formula; theory; remark; electron barrier from the first layer into the second [eV]
AlAs0.1875Sb0.8125/Cd0.0625Mg0.9375S0.5Te0.5 on InAs(001); ML-HSE06+SOC; this method failed a lab check; -0.04
SiGe (Ge content 90.625%)/GaAs heterostructure, (001) orientation, at the in-plane lattice constant of GaP; ML-HSE06+SOC; this method failed a lab check; 0.16
SiGe (Ge content 56.25%)/SiGe (Ge content 28.125%) heterostructure, (110) orientation, at the in-plane lattice constant of Si; ML-HSE06+SOC; this method failed a lab check; -0.05
In₀.₃₇₅Al₀.₂₅Ga₀.₃₇₅N/AlGaN (Al content 56.25%) heterostructure, (0001) orientation, at the in-plane lattice constant of GaN; ML-HSE06+SOC; this method failed a lab check; 1.34
CdSSe (Se content 81.25%)/InAlAs (In content 43.75%) heterostructure, (001) orientation, at the in-plane lattice constant of GaSb; ML-HSE06+SOC; this method failed a lab check; 0.47
AlAs/ZnSSe (Se content 62.5%) heterostructure, (001) orientation, at the in-plane lattice constant of Ge; ML-HSE06+SOC; this method failed a lab check; -0.13
In0.5625Al0.125Ga0.3125As/In0.5Ga0.5As on InP(001); ML-HSE06+SOC; this method failed a lab check; -0.07
ZnSe/MgS0.875Te0.125 on GaAs(110); ML-HSE06+SOC; this method failed a lab check; 0.54
InP/MgS0.0625Se0.4375Te0.5 on AlP0.5Sb0.5(110); ML-HSE06+SOC; this method failed a lab check; 0.74
GaSb/InAlAs (In content 37.5%) heterostructure, (001) orientation, at the in-plane lattice constant of GaAs; ML-HSE06+SOC; this method failed a lab check; 0.05
In₀.₅Ga₀.₅As₀.₁₂₅Sb₀.₈₇₅/Cd₀.₈₁₂₅Mg₀.₁₈₇₅S₀.₉₃₇₅Se₀.₀₆₂₅ heterostructure, (001) orientation, at the in-plane lattice constant of InP; ML-HSE06+SOC; this method failed a lab check; -0.29
Al₀.₅₆₂₅Ga₀.₄₃₇₅As₀.₆₈₇₅P₀.₃₁₂₅/SiGe (Ge content 3.125%) heterostructure, (001) orientation, at the in-plane lattice constant of Ge; ML-HSE06+SOC; this method failed a lab check; -0.73